Machine-learning estimates, not calculations

| crystal | method | remark | work per unit area to separate the interface into two free surfaces [J/m^2] |
|---|---|---|---|
| Hf<sub>3</sub>Ge<sub>2</sub>(111) deposited on LiBr(100) | surrogate r2SCAN+rVV10 | this method failed a lab check: work of separation | 0.61 |